The material of interest, Co5Ge2, has an ML-estimated elastic stiffness constant C12 of 134 GPa.
The material of interest, Co3Cu3O8, has an ML-estimated highest phonon frequency of 80 meV.